Values estimated by a neural network for materials that may not exist

We ran ML-r²SCAN on Zr3MnRh2 (P4/mmm, #123) and found that its ħω_p (max) is 4.92 eV. We ran ML-r²SCAN+rVV10 on N-melilite (Y2Si3O3N4) and found that its cohesion energy is 6.59 eV/atom. When LiPrMnO3 (C2/m, #12) is calculated with ML-r²SCAN, the effective LO phonon energy ħω_LO is 59.3 meV. We ran ML-r²SCAN with HSE06 band edges on ErGa2 on Ga2AsP(001) (remark: this method failed a lab check; 4f levels left out) and found that its p-SBH is 1.02 eV. We ran ML-r²SCAN on Pt5InBa (P4/mmm, #123) and found that its estimated electronic band gap Eg with SOC included is 0.00 eV. We ran ML-r²SCAN+rVV10 shifted to the HSE06 gap on K2TcCl5F (I4mm, #107) and found that its no(589 nm) is 1.86. When FeTaSe2 (P-4m2, #115) is calculated with ML-r²SCAN+rVV10, the vibrational contribution to the free energy at 50 K is 30.8 meV/atom. When ScMo2PdC4 (Immm, #71) is calculated with ML-r²SCAN, the maximum ρλ over the transport axes is 25.9 ×10⁻¹⁶ Ω m².